Please note that all values here are machine-learned estimates of the indicated method's results, not actual calculations or measurements. Some random noise has been added.

The binding energy (positive if they attract) (between neutral defects) for Be_Si–N_Si in diamond cubic silicon, according to ML-predicted HSE06, is about 2.20 eV.
The table lists the ML-predicted r2SCAN relaxed work of separation (impurity left on the energetically preferred surface) for the lead(001)/nickel monosilicide (111) boundary decorated with F at an areal density of 4.4 nm^-2 (remark: not checked against measurements) as 1.0 J m⁻².
What does ML-predicted r2SCAN give for the interfacial segregation energy (energy at the preferred interface site, taking the semiconductor interior as zero) of the Se-on-Si substitution placed at the iridium oxide (rutile type)-on-silicon(100) interface (remark: an idealized interface)? -2.6 eV.
Entry for P on C's site next to P on C's site in 4H-SiC (P63mc): ML-predicted HSE06 binding energy of the complex (energy cost of separating the pair) for neutral pair from neutral constituents = 1.2 eV.
We report the ML-predicted HSE06 E_bind (energy cost of separating the pair) for neutral defects for Au_i-F_O in A-La2O3 as 3.23 eV.
Q: What is the ML-predicted r2SCAN dopant segregation energy for the LaRh2 (relaxed from COD 1539384)/SiGe(100) heterointerface hosting substitutional Bi (remark: an idealized interface)? A: -2.22 eV.
Entry for the Zr interstitial at the boundary between silicon(110) and a film of platinum ditelluride (remark: an idealized interface): ML-predicted r2SCAN interfacial dopant segregation energy = -2.60 eV.
Entry for the gold(001)/C-terminated tungsten carbide (0001) stack with C at a coverage of 0.91 ML between the layers (remark: this method has passed no lab check, and failed one on pairs that react): ML-predicted r2SCAN+rVV10 work of adhesion (energy per area to part the interface into relaxed surfaces, leaving the impurity where the energy is lower) = 0.60 J m⁻².
Within the ML-predicted HSE06 approximation, the complex binding energy (neutral defects, energy cost of separating the pair) for an Al–C defect pair (Al_Ce–C_i) in ceria (CeO2) takes the value 3.0 eV.
As for the As(Si)–Ruᵢ center in zinc blende SiGe (ordered alloy), the complex binding energy for neutral pair from neutral constituents (isolated defects minus complex) with ML-predicted HSE06 comes out at 0.3 eV.
The ML-predicted HSE06 functional places the binding energy (positive if they attract) (between neutral defects) for a complex of a Pt atom occupying a Si lattice site and a W atom occupying a Ge lattice site in zincblende SiGe (chemically ordered alloy) at about 0.57 eV.
If you need the work of separation after relaxation for tin(100) bonded to corundum-type alumina(0001) with H at 7.7 atoms per nm² in between (remark: not checked against measurements), ML-predicted r2SCAN gives 0.16 J m⁻².
The ML-predicted HSE06 result for the binding energy (positive if they attract) (between neutral defects) of a complex of Ga at a substitutional site and Pt at an interstitial site in diamond cubic Si (Fd-3m, #227) is 1.6 eV.
For the binding energy for neutral pair from neutral constituents (positive means attraction) for a nearest-neighbor O_Si–Br_Si pair in elemental silicon-I, the ML-predicted HSE06 value is about 2.83 eV.
